Estimated by a model fitted to DFT

formula, method, remark, work of separation [J/m²]
SrBi2O4(100) (C2/m)/Cu2ZnGeS4(110) (I-42m) junction, surrogate r²SCAN+rVV10, -, 0.33
Pm-3m SrMg(110) on P63/mmc PdTe(10-10), surrogate r²SCAN+rVV10, -, 2
Mn5Ge3(10-10) (P63/mcm)/PbSe(110) (Fm-3m) junction, surrogate r²SCAN+rVV10, this method failed a lab check: work of separation, 1.03
I-42d CuInS2(101) on Fd-3m ZnRh2O4(110), surrogate r²SCAN+rVV10, -, 1.73
Gd2BiO2(001) (I4/mmm)/TiAl3(001) (I4/mmm) junction, surrogate r²SCAN+rVV10, -, 3.06
ZrTe2(0001) (P-3m1)/Y2C3(110) (I-43d) junction, surrogate r²SCAN+rVV10, -, 1.52
BaAgP(0001) (P63/mmc)/Te2O5(100) (P21) junction, surrogate r²SCAN+rVV10, -, 2.26
TbHg(110) (Pm-3m)/LaGa2(10-12) (P6/mmm) junction, surrogate r²SCAN+rVV10, -, 1.95
GaP(110) (F-43m)/Zn2V2O7(021) (C2/m) junction, surrogate r²SCAN+rVV10, -, 0.73
GdTaO4(001) (P2/c)/KYS2(10-14) (R-3m) junction, surrogate r²SCAN+rVV10, -, 0.7
Zn2SnO4(100) (Imma) [spinel (110)]/TmNiSb(110) (F-43m) junction, surrogate r²SCAN+rVV10, -, 2.4
Y3Ge4(001) (Cmcm)/Ta2C(10-10) (P-3m1) junction, surrogate r²SCAN+rVV10, -, 3.44
Zr3O(0001) (R-3c)/PtSe2(0001) (P-3m1) junction, surrogate r²SCAN+rVV10, -, 2.35
Fm-3m ScSb(100) on Pm-3m Pd3Sn(100), surrogate r²SCAN+rVV10, -, 3.05
ZrAl3(001) (I4/mmm)/MgF2(110) (P42/mnm) junction, surrogate r²SCAN+rVV10, this method failed a lab check: work of separation, 0.67
Zr3Al3C5(0001) (P63/mmc)/LaZn(111) (Pm-3m) junction, surrogate r²SCAN+rVV10, -, 2.36